Rough figures, taken from calculations and perturbed at random

crystal  symmetry  system  functional  remark  result
TiO2  -  S in interstitial configuration, q = +2, anatase  approximate HSE06  -  rate-limiting migration barrier (in all three dimensions) 1.22 eV
zircon, ZrSiO4  -  Zr vacancy adjacent to an interstitial H atom  approximate HSE06  the host may rearrange around v_Zr–H_i(+1)  +1/-1 transition level relative to the CBM (downward) 5.51 eV
wurtzite AlN  -  one Y atom in place of a host Al atom adjacent to interstitial H  approximate HSE06  -  transition level for +1/-1 relative to the VBM 3.67 eV
β-Ga2O3  -  first-neighbour pair formed by In at a site normally held by Ga and one N atom in place of a host O atom  approximate HSE06  In_Ga–N_O(+4) can rearrange into a lower defect; In_Ga–N_O(+4) has rearranged away from the named sites; In_Ga–N_O(+4) may not be converged; the host may rearrange around In_Ga–N_O(+4)  complex binding energy for total charge +4 -1.88 eV
β-Si3N4  -  Mg substituting for Si and the Mg_Si substitutional defect side by side  approximate HSE06  the host may rearrange around Mg_Si–Mg_Si(-1)  -1/-2 ionization level above the VBM 0.94 eV
hexagonal GaN  -  nearest-neighbour pair of C occupying one Ga site and C at a site normally held by N  approximate HSE06  -  binding energy of the complex formed via C_Ga(+1) + C_N(0) → C_Ga–C_N(+1) 1.58 eV
MoS2  -  As interstitial, q = 0, bulk 2H, unpaired electrons: 1  approximate r2SCAN  r2SCAN's barrier changed by -0.16 eV from the smaller supercell to the larger, so it may not be converged in the cell's size; By r2SCAN's final energies the form with 3 unpaired electrons is 0.04 eV lower, but its own barrier failed a test  diffusion barrier (within the (0 0 1) plane) 0.12 eV
WSe2  -  Br interstitial in the -1 charge state, bulk 2H  approximate HSE06  r2SCAN's barrier changed by -0.36 eV from the smaller supercell to the larger, so it may not be converged in the cell's size  energy barrier for diffusion (excluding formation) (within the (0 0 1) plane) 1.64 eV
HfZrO4  Pc  F on the O site paired with a Ga_Hf substitution, an ordered alloy  approximate HSE06  -  pair binding energy at total charge +1 0.02 eV
silicon  -  C on Si's site next to Zn on Si's site  approximate HSE06  -  energy of the 0/-1 transition above the valence band top 0.54 eV
Ru  -  Co on Ru moving with a neighbouring V_Ru, hcp  approximate r2SCAN  -  hopping barrier for long-range diffusion (in all three dimensions) 2.23 eV
hexagonal La2O3  -  Zr at a site normally held by La and Al occupying one La site on neighbouring sites  approximate HSE06  -  binding energy evaluated at the conduction band's bottom 0.3 eV
α-Al2O3  -  Cl_O-O_i pair  approximate HSE06  -  binding energy (positive if they attract) (Cl_O(+1) + O_i(+1) → Cl_O–O_i(+2)) 0.01 eV
zinc-blende GaAs  -  As_Ga-Si_Ga complex  approximate HSE06  -  binding energy (positive if they attract) (As_Ga(+2) + Si_Ga(+1) → As_Ga–Si_Ga(+3)) -0.51 eV
zinc-blende InP  -  interstitial H next to interstitial H  approximate HSE06  -  binding energy (positive if they attract) (between neutral defects) 1.77 eV
3C-SiC  -  first-neighbour pair formed by substitutional N on the C site and O on the C sublattice  approximate HSE06  -  binding energy (positive if they attract) (between neutral defects) -0.03 eV